# Output of a DFT surrogate for possibly hypothetical materials

[ML-r2SCAN+rVV10 with HSE06 band edges] Fm-3m NaCl(100) on F-43m AlP(110): barrier height for holes going from NaCl to AlP = -3.02 eV
[ML-r2SCAN+rVV10 with HSE06 band edges] cesium hexachloroplatinate (110) (Fm-3m)/germanium monosulfide (100) (Pnma) heterostructure: barrier height for holes going from Cs2PtCl6 to GeS = -2.39 eV